LaV9Ge4S11 (space group Pm) was studied in ML-DFT (r2SCAN), where its G equals 56 GPa. NbI4 (space group I4/mmm) (at 300 K) was studied in ML-r2SCAN+rVV10, where its isotopically pure lattice thermal conductivity equals 1.46 W/(m K). the triclinic Ba₂La₂MgGe₃O₁₂(111) surface (space group P1) was studied in ML-DFT (r2SCAN), where its E_surf equals 0.98 J/m². Within ML-r2SCAN+U, HfMn4Ge2Pb3O18 (space group P-1) is found to have an estimated band-gap energy of 1.28 eV. Within ML-r2SCAN with HSE06 band edges, V(Si) in monoclinic Gd₂Si₂O₇ (space group C2/m) (in the growth that favours it most) (remark: further charges may be stable) is found to have a defect formation enthalpy with the Fermi energy at midgap of 5.75 eV. Within ML-r2SCAN+rVV10, monolayer SnSe2 on Ru(11-20) is found to have an unrelaxed work of separation W_sep of 6.39 J/m². Within ML-hybrid DFT (HSE06), orthorhombic RbNaNiP₂ (space group Cmcm) is found to have an estimated band-gap energy of 1.44 eV. the monoclinic Ga₁₄Cu₈PoRh₇(001) surface (space group C2/m) was studied in ML-r2SCAN+rVV10, where its E_surf equals 0.41 J/m².